ML estimates for known or invented materials (not simulated directly)

According to ML-r²SCAN, a neutral S vacancy defect in CdAg2SiSe2S2 (#5) has a ΔM_tot per vacancy of 0.002 μ_B.
At the ML-r²SCAN level, a neutral O vacancy defect in In2Hg3O6 (#5) shows a ΔM_tot per vacancy of -0.002 μ_B.
At the ML-r²SCAN level, a neutral Rh vacancy defect in PtRhTa (#107) shows a ΔM_tot per vacancy of 0.001 μ_B.
According to ML-r²SCAN, a neutral N vacancy in Si2Zr2N3 (C2/m) has a ΔM_tot per vacancy of -0.001 μ_B.